{"compound": "F1 O1 Sc1", "space_group": "P21/c, #14", "system": "O_F", "method": "ML-r²SCAN with HSE06 band edges", "remark": "further charges may be stable", "(0/−1) defect level above the top of the valence band [eV]": 1.40}
{"compound": "Al2 Ca5 P6", "space_group": "Pbam, #55", "system": "Zn_P", "method": "ML-r²SCAN with HSE06 band edges", "remark": "further charges may be stable", "(0/−1) defect level above the top of the valence band [eV]": 0.80}
{"compound": "Ge3 Rh2 Se3", "space_group": "R-3, #148", "system": "V_Rh", "method": "ML-r²SCAN with HSE06 band edges", "remark": "further charges may be stable", "(0/−1) defect level above the top of the valence band [eV]": 0.11}
{"compound": "Al2 C2 Ca1", "space_group": "P3m1, #156", "system": "V_Al", "method": "ML-DD-RSH-CAM", "remark": "further charges may be stable", "(0/−1) defect level above the top of the valence band [eV]": 0.67}
{"compound": "As1 Cd1 P1 Si1", "space_group": "Cc, #9", "system": "Li_Cd", "method": "ML-DFT-HSE06", "remark": "further charges may be stable", "(0/−1) defect level above the top of the valence band [eV]": 0.00}
{"compound": "CuP2Se", "space_group": "Pbca", "system": "N on Se's site", "method": "ML-r²SCAN+rVV10 with HSE06 band edges", "remark": "further charges may be stable", "(0/−1) defect level above the top of the valence band [eV]": 0.47}
{"compound": "Ge2 Sc2 Te5", "space_group": "Cm, #8", "system": "F_Te", "method": "ML-DFT-HSE06", "remark": "further charges may be stable", "(0/−1) defect level above the top of the valence band [eV]": 0.62}
{"compound": "Ni1 O2 Ra1", "space_group": "Cmcm, #63", "system": "Gd_Ni", "method": "ML-DFT-HSE06", "remark": "further charges may be stable; 4f levels left out", "(0/−1) defect level above the top of the valence band [eV]": 2.14}
{"compound": "Mg1 S4 Y2", "space_group": "Pnma, #62", "system": "Mg_Y", "method": "ML-r²SCAN with HSE06 band edges", "remark": "further charges may be stable", "(0/−1) defect level above the top of the valence band [eV]": 0.69}
{"compound": "SrSnTeO6", "space_group": "P312", "system": "Li on Sr's site", "method": "ML-r²SCAN with HSE06 band edges", "remark": "further charges may be stable", "(0/−1) defect level above the top of the valence band [eV]": 1.46}
{"compound": "Cu1 S2 Sb1", "space_group": "Pna21, #33", "system": "V_Sb", "method": "ML-r²SCAN with HSE06 band edges", "remark": "further charges may be stable", "(0/−1) defect level above the top of the valence band [eV]": 0.15}
{"compound": "Br6 Tl2 U1", "space_group": "P-1, #2", "system": "V_Br", "method": "ML-r²SCAN+rVV10 with HSE06 band edges", "remark": "further charges may be stable", "(0/−1) defect level above the top of the valence band [eV]": 2.45}
{"compound": "Cd2 Ge1 P4 Si1", "space_group": "I-4, #82", "system": "Cr_Ge", "method": "ML-DFT-HSE06", "remark": "further charges may be stable", "(0/−1) defect level above the top of the valence band [eV]": 0.92}
{"compound": "Br1 O1 Pr1", "space_group": "P4/nmm, #129", "system": "N_O", "method": "ML-DD-RSH-CAM", "remark": "further charges may be stable; 4f levels left out", "(0/−1) defect level above the top of the valence band [eV]": 2.45}
{"compound": "pabstite (BaSnSi3O9)", "system": "Ga_Si", "method": "ML-DFT-HSE06", "remark": "further charges may be stable", "(0/−1) defect level above the top of the valence band [eV]": 1.17}
{"compound": "ZnSe", "space_group": "P63mc", "system": "Bi on Zn's site", "method": "ML-r²SCAN with HSE06 band edges", "remark": "further charges may be stable", "(0/−1) defect level above the top of the valence band [eV]": 2.17}